# ML estimates for known or invented materials

With ML-HSE06+SOC, we obtain for a ZnSe/Ge0.65625Si0.34375 heterostructure, coherently strained to (110)-oriented Ge0.875Sn0.125 (remark: this method failed a lab check) a hole barrier from the first layer into the second of -1.37 eV.
With ML-HSE06+SOC, we obtain for a GaSb0.0625As0.9375/Al0.1875Ga0.8125As0.75P0.25 heterostructure, coherently strained to (001)-oriented GaAs (remark: this method failed a lab check) a hole barrier from the first layer into the second of 0.30 eV.